Machine-learning estimates, not calculations

ML-predicted DFT-HSE06 predicts that N on O's site next to Sb on Si's site in α-quartz SiO2 [P3221] (remark: shallow levels aren't counted) has a transition level above valence band (0/-2) of 6.3 eV.
estimated DFT-r2SCAN gives Pd interstitial migration in zinc blende BAs [#216] (q=+1) a migration barrier of 1.09 eV.
surrogate DFT-HSE06 gives a nearest-neighbor Ta_Al–O_i pair in α-Al2O3 (remark: shallow levels aren't counted) a transition level above valence band (-2/-4) of 7.97 eV.
ML-DFT-HSE06 gives a nearest-neighbor B_Mg–Nb_Mg pair in rock salt MgO a binding energy (positive if they attract) (B_Mg(+1) + Nb_Mg(+3) → B_Mg–Nb_Mg(+4)) of -0.15 eV.
ML-DFT-r2SCAN predicts that Au interstitial migration in zinc blende ZnTe [#216] (q=+1) has a migration barrier of 0.37 eV.
estimated DFT-HSE06 predicts that a nearest-neighbor Cd_B–C_i pair in c-BN (remark: shallow levels aren't counted) has a transition level above valence band (+1/0) of 1.85 eV.
ML-estimated DFT-HSE06 predicts that a nearest-neighbor In_Ga–Sb_Ga pair in monoclinic Ga2O3 has a binding energy (positive if they attract) (Fermi level at the host's own trapped hole's level) of -0.01 eV.
estimated DFT-r2SCAN predicts that Fe interstitial migration in bulk 2H-WSe2 [#194] (q=+2) has a migration barrier of 1.02 eV.
ML-predicted DFT-r2SCAN predicts that N interstitial migration in rhombohedral LaAlO3 [#167] (q=-1) has a migration barrier of 1.29 eV.
ML-predicted DFT-HSE06 predicts that Br on C's site next to Cu on C's site in C [Fd-3m] has a binding energy (positive if they attract) (Br_C(+2) + Cu_C(0) → Br_C–Cu_C(+2)) of 4.54 eV.
ML-predicted DFT-HSE06 gives a nearest-neighbor Li_Ga–Na_Ga pair in wurtzite GaN a binding energy (positive if they attract) (Li_Ga(0) + Na_Ga(0) → Li_Ga–Na_Ga(0)) of 1.82 eV.
surrogate DFT-HSE06 predicts that a nearest-neighbor La_Hf–V_Zr pair in ordered Hf0.5Zr0.5O2 [#7] (ordered mixed crystal) (remark: shallow levels aren't counted) has a transition level above valence band (-3/-5) of 2.28 eV.
ML-DFT-r2SCAN predicts that Be migration by the interstitial mechanism in SnO [P4/nmm] (tetragonal, charge 0) has a migration barrier of 0.84 eV.
ML-estimated DFT-HSE06 predicts that a nearest-neighbor La_Hf–Ni_i pair in monoclinic HfO2 [#14] has a binding energy (positive if they attract) (La_Hf(-1) + Ni_i(+3) → La_Hf–Ni_i(+2)) of 1.02 eV.
surrogate DFT-r2SCAN predicts that Br interstitial migration in zircon-type ZrSiO4 [#141] (q=+3) has a migration barrier of 0.97 eV.
estimated DFT-r2SCAN predicts that La migration by the interstitial mechanism in ZnS [F-43m] (zinc-blende, charge +3) has a migration barrier of 1.47 eV.
ML-estimated DFT-HSE06 gives a nearest-neighbor H_i–Mn_i pair in wurtzite ZnO [#186] (remark: shallow levels aren't counted) a transition level above valence band (+4/+3) of 0.21 eV.
ML-predicted DFT-HSE06 predicts that a nearest-neighbor Mg_Si–N_i pair in 3C-SiC (remark: shallow levels aren't counted) has a transition level above valence band (+1/0) of 0.47 eV.
ML-predicted DFT-HSE06 gives a nearest-neighbor Sn_Si–Mn_i pair in diamond cubic Si [#227] a binding energy (positive if they attract) (Sn_Si(0) + Mn_i(+2) → Sn_Si–Mn_i(+2)) of 0.1 eV.
surrogate DFT-HSE06 gives a nearest-neighbor Sn_Si–Si_i pair in beta-Si3N4 a binding energy (positive if they attract) (Sn_Si(0) + Si_i(0) → Sn_Si–Si_i(0)) of 2.06 eV.
surrogate DFT-HSE06 predicts that a nearest-neighbor B_Ge–Bi_Si pair in zinc blende Si0.5Ge0.5 (ordered mixed crystal) has a binding energy (positive if they attract) (B_Ge(-1) + Bi_Si(+1) → B_Ge–Bi_Si(0)) of 0.59 eV.
estimated DFT-HSE06 gives a nearest-neighbor C_O–C_O pair in rutile GeO2 [#136] a binding energy (positive if they attract) (C_O(+2) + C_O(+2) → C_O–C_O(+4)) of 3.73 eV.
ML-estimated DFT-HSE06 gives a nearest-neighbor Ca_Mo–V_S pair in molybdenite (MoS2) [#194] a binding energy (positive if they attract) (Fermi level at the valence band's top) of 1.46 eV.
surrogate DFT-HSE06 gives a nearest-neighbor F_O–Cu_i pair in monoclinic ZrO2 (remark: shallow levels aren't counted) a transition level above valence band (+3/+2) of 2.1 eV.